Neural-network predictions (not first-principles results)

[ML-r²SCAN+U] Ag2O3 (space group #73), neutral Ag vacancy, Ag-rich conditions: defect formation energy = 2.9 eV
[ML-HSE06 on a learned potential's paths] PtSiO4 (space group P-31m), Si migration by the interstitial mechanism, charge: 2, path: the easiest: migration barrier = 2.1 eV
[an ML model of the study of a defect (r²SCAN, against HSE06's band edges, with one trapped carrier's self-interaction removed)] BaLaRhTiO6 (space group #11), H interstitial (remark: further charges may be stable): defect's formation energy in mid-gap, under the growth that favours it = 1.3 eV
[ML-r²SCAN] Ba2Sr2WSO8 (space group #156), neutral O vacancy, O-rich conditions: defect formation energy = 4.0 eV
[ML-r²SCAN+rVV10 with HSE06 band edges] ML PdSe2/AuAl2(111) (remark: this method failed a lab check): electron barrier = 0.9 eV
[ML-r²SCAN] La3YO6 (space group #148), single Y ↔ La site swap, charge: 0: energy to exchange two nearby atoms = 0.1 eV
[ML-r²SCAN+rVV10] Cd2AuAlS4 (space group #121): mean electron mass = 0.18 electron masses
[ML-r²SCAN+rVV10] amorphous La0.56Y0.23Te0.21O1.605 (remark: a learned potential made the glass): Young's modulus = 72 GPa
[ML-r²SCAN+U] ZnMnCr4O8 (space group #216), at 300 kelvin: isotopically pure lattice thermal conductivity = 38 W/(m K)
[ML-r²SCAN] ZnAu5Bi3Sb3As6 (space group #147): predicted band gap = 0.0 eV
[ML-r²SCAN+D4] Al4Se3SBr3Cl (space group #2) (remark: without LO-TO splitting): top optical phonon = 513 cm⁻¹
[ML-r²SCAN] Rh24AuC2 (space group #201): predicted band gap = 0.0 eV
[ML-r²SCAN] Ba2Pd3In (space group #71): plasma frequency = 3.2 eV
[ML-r²SCAN+rVV10] trigonal CaMg2As2(10-11) on an orthorhombic SiS2(010) substrate (remark: this method failed a lab check): work of separation = 0.2 J/m²
[ML-r²SCAN] LaMg3Ni2 (space group #12): bulk modulus = 55 GPa
[ML-RPBE] BaSrCa2(100) surface (space group #216): adsorption energy of CO by RPBE = -1.3 eV
[ML-r²SCAN+rVV10 with HSE06 band edges] Pbam Bi2Al4O9(100) on Cmc21 Al4CO4(010): valence offset (film less substrate) = 1.5 eV
[ML-HSE06] PbHf15F64 (space group P-43m): predicted band gap = 5.6 eV
[ML-r²SCAN] NiInMgS4 (space group I-4): static permittivity = 11
[ML-HSE06 on a learned potential's paths] Cu2MgVS4 (space group #31), migration of the Cu interstitial, ion charge: 1, path: the easiest: migration barrier = 0.1 eV
[ML-r²SCAN+rVV10] CaLaBiSe4 (space group #10): bulk modulus = 44 GPa
[ML-r²SCAN+rVV10 with HSE06 band edges] cubic ZrW2(100) contact to rhombohedral B6As(10-11) (remark: this method failed a lab check): electron barrier = 1.2 eV
[ML-r²SCAN] Mn2Sn (space group #194), neutral Sn vacancy, Sn-rich conditions: defect formation energy = 1.3 eV
[ML-r²SCAN+rVV10] Fr2CaTh2H4Cl8 (space group #1): mean electron mass = 9 electron masses